ML-r2SCAN+rVV10 predicts that melt-quenched amorphous Ge₈Sb₃₃Se₆S₅₃ (remark: a learned potential made the glass) has a density of 3.97 g/cm³.